VBi2O6 (space group P-1), (01-1) facet, from the bulk band edges / ML-r2SCAN+U / electron affinity 4.86 eV
Ba2CuO3 (space group Immm), (121) facet, from the bulk band edges / ML-r2SCAN / electron affinity 2.16 eV
neodymium tantalate (NdTaO4) (space group C2/c), (110) facet, from the bulk band edges / ML-r2SCAN (remark: 4f levels left out) / electron affinity 0.79 eV
K3BeH5 (space group I4/mcm), (110) facet, from the bulk band edges / ML-r2SCAN / electron affinity -0.13 eV
SnCrO(PO4) (space group P-1), (100) facet, from the bulk band edges / ML-r2SCAN+U / electron affinity 3.49 eV
Be10Cd2Se9S3 (space group P42/m), (111) surface, from the bulk band edges / ML-HSE06 / electron affinity 3.02 eV
SrLa2HfO6 (space group P21/c), (001) surface, from the bulk band edges / ML-r2SCAN / electron affinity -0.08 eV
Ba2V2O7 (space group Pnma), (101) surface, from the bulk band edges / ML-r2SCAN / electron affinity 2.43 eV